Ca2MgMn3Cr3Pd13 (R-3m) by ML-DFT (r2SCAN) => Drude plasma energy ħΩ_p 2.44 eV
tetragonal Ti6ZnGe (P4/mmm, #123) by ML-DFT (r2SCAN) => Drude plasma energy ħΩ_p 2.53 eV
tetragonal TiNbMoMn (P4mm, #99) by ML-DFT (r2SCAN) => Drude plasma energy ħΩ_p 4.55 eV
tetragonal La21Al32Pd3Au18 (P4/mmm, #123) by ML-DFT (r2SCAN) => Drude plasma energy ħΩ_p 2.41 eV
rhombohedral Ba16Ga3Ni2Pd4Rh3 (R3m, #160) by ML-DFT (r2SCAN) => Drude plasma energy ħΩ_p 1.39 eV
Ba2Ir3InSn4 (P-4m2) by ML-DFT (r2SCAN) => Drude plasma energy ħΩ_p 3.72 eV
monoclinic CsPd2Ga2 (C2/m, #12) by ML-DFT (r2SCAN) => r2SCAN plasma frequency 4.02 eV
orthorhombic NiZnAs (Pnma, #62) by ML-DFT (r2SCAN) => Drude plasma energy ħΩ_p 4.42 eV
monoclinic La8Pb3Pt9 (C2/m, #12) by ML-DFT (r2SCAN) => Drude plasma energy ħΩ_p 2.38 eV
Ti2Ag3Mo4PdPt6 (R-3m) by ML-DFT (r2SCAN) => Drude plasma energy ħΩ_p 3.69 eV
monoclinic Ni5Si3 (C2/c, #15) by ML-DFT (r2SCAN) => Drude plasma energy ħΩ_p 3.28 eV
hexagonal Sc6Fe5Al7 (P63/mcm, #193) by ML-DFT (r2SCAN) => Drude plasma energy ħΩ_p 1.80 eV
monoclinic Sc2In2N (Pm, #6) by ML-DFT (r2SCAN) => Drude plasma energy ħΩ_p 3.98 eV
monoclinic Sc2FeC2 (C2/m, #12) by ML-DFT (r2SCAN) => Drude plasma energy ħΩ_p 1.85 eV
monoclinic ordered Y2Al0.5Ga0.5 (P21/m, #11) by ML-DFT (r2SCAN) => Drude plasma energy ħΩ_p 1.80 eV
Co2NiGe3 (P212121) by ML-DFT (r2SCAN) => Drude plasma energy ħΩ_p 2.13 eV
Sc2In2Si (P6222) by ML-DFT (r2SCAN) => Drude plasma energy ħΩ_p 2.99 eV
rhombohedral Sr7Ca2Al6Ag2Rh4 (R3m, #160) by ML-DFT (r2SCAN) => Drude plasma energy ħΩ_p 2.72 eV
orthorhombic HfNbMoZn (Pmc21, #26) by ML-DFT (r2SCAN) => Drude plasma energy ħΩ_p 4.13 eV
tetragonal VFeCo4Ga2 (I41/amd, #141) by ML-DFT (r2SCAN) => Drude plasma energy ħΩ_p 2.96 eV
tetragonal Hf3VRu4 (P4/mmm, #123) by ML-DFT (r2SCAN) => Drude plasma energy ħΩ_p 3.46 eV
trigonal Be2Nb10C5 (P321, #150) by ML-DFT (r2SCAN) => Drude plasma energy ħΩ_p 2.31 eV
orthorhombic LaMg4Ag2 (Cmmm, #65) by ML-DFT (r2SCAN) => Drude plasma energy ħΩ_p 5.54 eV
hexagonal TiSnBi2 (P63/mmc, #194) by ML-DFT (r2SCAN) => Drude plasma energy ħΩ_p 3.99 eV